At the ML-r2SCAN and r2SCAN+rVV10 level, Ga9 In5 Sb20 Y6 (F-43m, #216) shows a static permittivity of 24.1.
According to ML-HSE, Ni on Sn's site in CdSnAsP (I212121) (remark: further charges may be stable) has a transition level above valence band (0/-1) of 0.18 eV.
At the ML-r2SCAN+rVV10 level, Ta(110) in contact with Li-terminated LiAlO2(101) (remark: this method failed a lab check) shows a work of separation of 1.28 J/m².
At the ML-r²SCAN level, a B2 Mg4 Mo5(111) slab (Pmmn, #59) shows a surface energy of 1.76 J/m².
At the ML-r²SCAN level, Si0.41Sr0.4Ta0.19O1.407N0.192 glass (remark: a learned potential made the glass) shows a formation energy of -2.89 eV/atom.
At the ML-r2SCAN+rVV10 level, As1 P2 S3 Y6 (C2/m, #12) shows a plasma frequency of 4.52 eV.
At the ML-r2SCAN+rVV10 level, In11 K1 Ni9 Rb1 (R3m, #160) shows a shear modulus of 23.7 GPa.
According to ML-HSE, As2 Ca2 Hg1 (Cmc21, #36) has a predicted band gap of 0.95 eV.
At the ML-r2SCAN+rVV10 level, Ge7Te10Se83 glass (remark: a learned potential made the glass) shows a density of 4.39 g/cm³.
At the ML-r2SCAN+rVV10 level, the Ru(10-11)/ML ZrS3 contact shows a unrelaxed work of separation of 4.21 J/m².
According to ML-DD-RSH-CAM, As on Se's site in Y4As2Se3 (P-1) (remark: further charges may be stable) has a transition level above valence band (0/-1) of 0.17 eV.
According to ML-r²SCAN, a Hf1 Te1(10-12) slab (P-6m2, #187) has a surface energy of 1.10 J/m².
At the ML-r²SCAN level, the Hf–N antisite pair in Al3 Hf9 N5 Tc8 (Pm-3m, #221) (charge: 0) shows an energy to exchange two nearby atoms of 7.57 eV.
At the ML-r²SCAN level, As1 Pt1 Rh1 (I41md, #109) shows a resistivity at 300 K of 27.4 μΩ cm.
According to ML-r2SCAN+rVV10, the Sb(01-12)/ML PbI2 contact has a unrelaxed work of separation of 0.23 J/m².
According to ML-r²SCAN, Ag1 O6 Pa1 V1 (C2/c, #15) (at T = 300 K) has an isotopically pure lattice thermal conductivity of 3.21 W/(m K).